# Predictions of a model fitted to DFT for materials that may not exist

Formula	Functional	Unrelaxed work of separation [J/m²]
1L h-BN contacted by Ca₂N	ML-r2SCAN+rVV10	0.42
1L arsenene contacted by Nb(110)	ML-r2SCAN+rVV10	2.81
1L MoSe₂ contacted by TaN(100)	ML-r2SCAN+rVV10	1.36
monolayer arsenene on Au(100)	ML-r2SCAN+rVV10	0.96